Task: estimate the ML-r2SCAN+U+rVV10 and HSE06 result for Ga2TiCl8 (gallium titanium chloride) (#15).
Answer: low-frequency dielectric constant 4.83

Task: estimate the ML-r2SCAN result for LaSbO3 (#11).
Answer: low-frequency dielectric constant 24.5

Q: What does ML-r2SCAN give for HfSi2O6 (#15)?
A: The low-frequency dielectric constant is 7.2.

Q: What does ML-r2SCAN give for lutetium borate (#62)?
A: The low-frequency dielectric constant is 11.5.

Q: What does ML-r2SCAN give for RbKTa2O6 (rubidium potassium tantalum oxide) (#160)?
A: The low-frequency dielectric constant is 57.1.

Q: What does ML-r2SCAN give for Sr2Ac2Zr2S3O6 (#11)?
A: The low-frequency dielectric constant is 20.2.

Task: estimate the ML-r2SCAN result for Ca3AlO4F (#140).
Answer: low-frequency dielectric constant 17.8

Task: estimate the ML-r2SCAN result for Li2ScHfN3 (P21/m).
Answer: low-frequency dielectric constant 39.7

Q: What does ML-r2SCAN and r2SCAN+rVV10 give for AgAlCOCl4 (P-1)?
A: The low-frequency dielectric constant is 4.40.

Q: What does ML-r2SCAN and r2SCAN+rVV10 give for Sr2LaInTe4 (P2/m)?
A: The low-frequency dielectric constant is 18.1.

Q: What does ML-r2SCAN give for Zn2(SO3)F2 (#62)?
A: The low-frequency dielectric constant is 8.6.

Task: estimate the ML-r2SCAN+U and HSE06 result for CsMoTcO7 (cesium molybdenum technetium oxide) (#2).
Answer: low-frequency dielectric constant 7.1

Q: What does ML-r2SCAN and r2SCAN+rVV10 give for RbLi5Se4 (rubidium lithium selenide) (#164)?
A: The low-frequency dielectric constant is 8.9.

Q: What does ML-HSEsol give for AuBS2 (#72)?
A: The low-frequency dielectric constant is 6.19.

Q: What does ML-r2SCAN give for BaLaAgTe3 (barium lanthanum silver telluride) (#62)?
A: The low-frequency dielectric constant is 15.1.

Task: estimate the ML-HSEsol result for Li2Zr3Pt2PdIn3 (#119).
Answer: low-frequency dielectric constant 24.6